Provenance: each value below was estimated by a machine-learned model emulating the named method, and none was calculated or measured. Some random noise has been added.

In this work, the defect-pair binding energy for substitutional S on the O site next to C on the O sublattice in anatase TiO2 (remark: all defects neutral) at the ML-estimated HSE06 level is 1.2 eV.
The ML-estimated HSE06 value of the binding energy (separated minus paired, all defects neutral) for diamond with the Au_C substitutional defect sitting right next to a single Ni interstitial is about 5.0 eV.
Entry for one Cu atom in an interstitial position at the amorphous Al0.6Nd0.4O1.5/Si(001) interface (remark: an idealized interface; a learned potential made the glass): ML-estimated r2SCAN best-site segregation energy (interface minus semiconductor interior) = about -0.2 eV.
Note on Al on a host lattice site at an interface site in the Ni3Ge (Cu3Au type)/Ge(111) stack (remark: an idealized interface): segregation energy (energy change on moving the dopant from inside the semiconductor to its most stable interface site) with ML-estimated r2SCAN is -1.1 eV.
Question: For a vacancy on the As sublattice as a nearest neighbour of the Al monovacancy in zinc-blende AlAs (remark: all defects neutral), what is the defect-defect binding energy in ML-estimated HSE06? Answer: 3.67 eV.
